However they are worded, all statements below give machine-learned estimates of the named method's results, not calculations or measurements. Some random noise has been added.

With the ML-estimated HSE06 functional, the binding energy Eb (neutral defects, isolated defects minus complex) for tungsten on the silicon site paired with a manganese interstitial defect in zinc-blende SiGe (atomically ordered alloy) works out to 2.2 eV.
With the ML-estimated HSE06 functional, the interstitial-to-cluster binding energy for the defect in diamond-cubic Ge (Fd-3m) made by adding interstitial Ta to a vacancy decorated with four Be on adjacent substitutional sites (remark: all defects neutral) works out to about 2.48 eV.
The segregation energy per atom (most stable interface position minus a position inside the semiconductor) obtained with ML-estimated r2SCAN for interstitial Ti at the junction of platinum and germanium(110) (remark: an idealized interface) is about -3.6 eV.
For the segregation energy per dopant atom of a single S interstitial at the silicon(100) face beneath a layer of Al$_{0.6}$Si$_{0.4}$O$_{1.7}$ (remark: an idealized interface; a learned potential made the glass), ML-estimated r2SCAN yields -2.5 eV.
Method: ML-estimated r2SCAN; property: bulk-to-interface transfer energy (dopant energy at the best interface site minus that in the semiconductor); structure: an interface between Ga$_{0.9}$Al$_{0.1}$O$_{1.5}$ and silicon(100) containing the Sn-on-Si substitution (remark: an idealized interface; a learned potential made the glass); value: about 0.1 eV.
